Learned estimates of DFT results for real and hypothetical materials (not calculations).

Crystal, Space group, System, Method, Result
Hf3Nb6C8, P-31m, (11-22) surface, ML-RPBE, E_ads of CO (RPBE) -1.8 eV
Y5Nb4In3Fe4Pt3, I4mm, (110) surface, ML-RPBE, H adsorption energy (RPBE) -0.8 eV
CuMg9O10, P-1, (103) surface, an ML model of the study of adsorption in HSE06+D4 (starting from r²SCAN's structures), HSE06+D4 adsorption energy of hydrogen -0.4 eV
Nb3Ta10TiC7, P3, (10-11) surface, an ML model of the study of adsorption in HSE06 (starting from r²SCAN+rVV10's structures), CO adsorption energy (HSE06) -3.2 eV
Mn2SbSe2, P63/mmc, (0001) surface, ML-RPBE, E_ads of HCOO (RPBE) 0.0 eV
Pr3Ni13B2, P6/mmm, (11-20) surface, ML-RPBE, H adsorption energy (RPBE) -0.8 eV
Pt2Ta3Mn, P4/nmm, (001) surface, an ML model of the study of adsorption in HSE06 (starting from r²SCAN+rVV10's structures), HSE06 adsorption energy of O 0.0 eV
Sc4SbN3, Pm-3m, (100) surface, ML-RPBE, O adsorption energy (RPBE) -0.9 eV